Rough figures, taken from calculations and perturbed at random

Calculations on a complex of an Au_Si substitution and a C atom occupying a Si site in diamond cubic Si (space group Fd-3m) with approximate HSE06 yield a (+1/0) level measured from the valence band maximum of -0.4 eV. Calculations on a single O vacancy as a nearest neighbour of substitutional F on the O site in polar orthorhombic HfO2 with approximate HSE06 yield a transition level above valence band (-1/-3) of 5.54 eV. With approximate HSE06, we obtain for a Si_C substitution next to a F_i interstitial in 4H-SiC a +1/-1 level, VBM-referenced of 1.49 eV. Calculations on a complex of substitutional Hf on the Si site and an interstitial Li atom at nearest-neighbour separation in alpha-quartz SiO2 (space group P3221) with approximate HSE06 yield a binding energy (positive if they attract) (between neutral defects) of 0.99 eV. With approximate HSE06, we obtain for a nearest-neighbor pair of a missing Ca atom and O replacing a F atom in CaF2 (space group Fm-3m) (remark: the host may rearrange around O_F–v_Ca(-1); O_F–v_Ca can rearrange into a lower defect; the host may rearrange around O_F(+1)) a binding energy (attraction positive) for O_F(+1) + v_Ca(-2) → O_F–v_Ca(-1) of 2 eV. With approximate HSE06, we obtain for Mo interstitial with charge +2 in GeO2 (rutile, unpaired electrons: 2) a rate-limiting migration barrier (along [0 0 1]) of 1.74 eV. Calculations on the Na-on-Sn substitution adjacent to the H_i defect in α-SnO (space group P4/nmm) with approximate HSE06 yield a defect-pair binding energy for Na_Sn(-1) + H_i(+1) → Na_Sn–H_i(0) of 0.54 eV. Calculations on Sb_i(+1) in BAs (space group F-43m) (zinc-blende) with approximate r2SCAN yield an activation energy for migration (in all three dimensions) of 2.81 eV. With approximate HSE06, we obtain for B migration by the interstitial mechanism in CdTe (space group F-43m) (zinc-blende, charge +3) a migration barrier (in all three dimensions) of 0.66 eV. With approximate HSE06, we obtain for a single Li atom replacing Ga as a nearest neighbour of As on the N sublattice in wurtzite GaN (remark: As_N–Li_Ga can rearrange into a lower defect) an energy of the -1/-2 transition above the valence band top of 2.04 eV. With approximate HSE06, we obtain for a vacant O site in the first coordination shell of the O monovacancy in ZrSiO4 (space group I41/amd) an energy lowering upon pairing, v_O(0) + v_O(0) → v_O–v_O(0) of 0.36 eV. With approximate HSE06, we obtain for Al on Zr's site next to Ti on Hf's site in HfZrO4 (space group Pc) (an ordered alloy) a -1/-2 thermodynamic level (from VBM) of 4.3 eV.